Estimated by a model fitted to DFT

Fm-3m NbC (100) grown on P6_3/mmc CuScO2 (10-10) was studied in estimated r2SCAN+rVV10 (remark: this method failed a lab check: work of separation), where its interfacial work of separation equals 1.27 J/m2. Within estimated r2SCAN+rVV10, P6_3/mmc Ti (0001) grown on C2/m Zn2V2O7 (021) (remark: this method failed a lab check: work of separation) is found to have an interfacial work of separation of 4.28 J/m2. Pm-3m YZn (111) grown on P-3m1 Sb2Te (0001) was studied in estimated r2SCAN+rVV10, where its interfacial work of separation equals 2.61 J/m2. a Na (110)/orthorhombic perovskite-type LaInO3 (100) stack was studied in estimated r2SCAN+rVV10 (remark: this method failed a lab check: a work of adhesion's change between two substrates), where its interfacial work of separation equals 1.16 J/m2. P3_121 GeO2 (10-10) grown on Fm-3m YN (100) was studied in estimated r2SCAN+rVV10, where its interfacial work of separation equals 2 J/m2. Pm-3m TiIr3 (111) grown on Pnma YFeO3 (110) was studied in estimated r2SCAN+rVV10 (remark: this method failed a lab check: work of separation), where its interfacial work of separation equals 2.48 J/m2. Within estimated r2SCAN+rVV10, Hf(0001) on MgCO3(10−14) (calcite structure) (remark: this method failed a lab check: a work of adhesion's change between two substrates) is found to have an interfacial work of separation of 0.91 J/m2. Within estimated r2SCAN+rVV10, I4/mcm Ir3Si(101) on Cmc21 Zn2PN3(100) (remark: this method failed a lab check: work of separation) is found to have an interfacial work of separation of 2.18 J/m2. P6_3/mmc Ru (10-10) grown on P6_3/mmc Nb4AlC3 (0001) was studied in estimated r2SCAN+rVV10, where its interfacial work of separation equals 5.82 J/m2. I4/m Nb5Se4 (110) grown on P4_2/nmc Nb4O5 (100) was studied in estimated r2SCAN+rVV10, where its interfacial work of separation equals 1.95 J/m2. Pnma NiGe (001) grown on Pm-3m TiTc (100) was studied in estimated r2SCAN+rVV10, where its interfacial work of separation equals 4.19 J/m2. Pm-3n Nb3Pt(110) on P3221 SiO2(10-10) was studied in estimated r2SCAN+rVV10 (remark: this method failed a lab check: work of separation), where its interfacial work of separation equals 3.32 J/m2. a Li (110)/rock salt-type TaC (110) stack was studied in estimated r2SCAN+rVV10 (remark: this method has passed no lab check, and failed one on pairs that react), where its interfacial work of separation equals 2.88 J/m2. Within estimated r2SCAN+rVV10, P6_3/mmc Ti2GaC (0001) grown on P-3m1 Ac2O3 (01-11) (remark: this method failed a lab check: work of separation) is found to have an interfacial work of separation of 1.7 J/m2. Fd-3m YRh2 (111) grown on Pm-3m HfRu (111) was studied in estimated r2SCAN+rVV10, where its interfacial work of separation equals 3.7 J/m2. P-3m1 CaZn2As2 (10-11) grown on P4mm BaTiO3 (100) was studied in estimated r2SCAN+rVV10, where its interfacial work of separation equals 1.21 J/m2. Within estimated r2SCAN+rVV10, Pm-3n Cr3Si (100) grown on P2_1/c As2S3 (010) (remark: this method failed a lab check: work of separation) is found to have an interfacial work of separation of 2.57 J/m2. Within estimated r2SCAN+rVV10, P63/mmc Ta4AlC3(0001) on R-3m HgIn(10-14) is found to have an interfacial work of separation of 2.6 J/m2. Within estimated r2SCAN+rVV10, Fm-3m LaMg3 (100) grown on Pnnm RuP2 (101) (remark: this method failed a lab check: work of separation) is found to have an interfacial work of separation of 2.72 J/m2. Pnma CoB(001) on Pnnm OsAs2(010) was studied in estimated r2SCAN+rVV10 (remark: this method failed a lab check: work of separation), where its interfacial work of separation equals 3.02 J/m2. Within estimated r2SCAN+rVV10, a Ni (111)/orthorhombic perovskite-type SrHfO3 (001) stack (remark: this method failed a lab check: a work of adhesion's change between two substrates) is found to have an interfacial work of separation of 1.55 J/m2. Fm-3m Co (100) grown on Pnma PtSi (101) was studied in estimated r2SCAN+rVV10, where its interfacial work of separation equals 3.74 J/m2. Cmcm TiSi2 (001) grown on Cmcm InPO4 (010) was studied in estimated r2SCAN+rVV10 (remark: this method failed a lab check: work of separation), where its interfacial work of separation equals 1.23 J/m2. Within estimated r2SCAN+rVV10, P63/mmc Zr(10-10) on Cmce Ga(111) is found to have an interfacial work of separation of 3.34 J/m2. Within estimated r2SCAN+rVV10, P6_3mc BeO (0001)A grown on P2/c InNbO4 (010) is found to have an interfacial work of separation of 1.88 J/m2. Within estimated r2SCAN+rVV10, P6_3/mmc CrSb (10-10) grown on P6/mmm CoSn (10-10) is found to have an interfacial work of separation of 3.04 J/m2. Im-3m Na (100) grown on R-3m RbTmO2 (10-11) was studied in estimated r2SCAN+rVV10 (remark: this method failed a lab check: work of separation), where its interfacial work of separation equals 0.51 J/m2. Pmmn Ag3Sn (001) grown on I4_1/amd ScVO4 (110) was studied in estimated r2SCAN+rVV10 (remark: this method failed a lab check: work of separation), where its interfacial work of separation equals 0.47 J/m2. Fm-3m Ca(110) on Cmcm ScGe2(021) was studied in estimated r2SCAN+rVV10, where its interfacial work of separation equals 2.11 J/m2. Pm-3m HfRu (100) grown on Fd-3m ZnAl2S4 (100) was studied in estimated r2SCAN+rVV10 (remark: this method failed a lab check: work of separation), where its interfacial work of separation equals 2.41 J/m2. Within estimated r2SCAN+rVV10, P4/mmm TiAlN2 (110) [rock salt (100)] grown on P6_3/mmc AuSn (10-10) is found to have an interfacial work of separation of 0.99 J/m2. Within estimated r2SCAN+rVV10, Pmmn Cu3Ge (100) grown on Pnma GdAlO3 (110) (remark: this method failed a lab check: work of separation) is found to have an interfacial work of separation of 0.78 J/m2.